# Values estimated by a neural network for possibly hypothetical materials (not first-principles results)

[ML-DFT-HSE06] GdCuO3 in No. 62: predicted band gap = 1.64 eV
[ML-DD-RSH-CAM] Bi2AsS2 in C2/m, Br on S's site (remark: further charges may be stable): transition level above valence band (+1/0) = 0.59 eV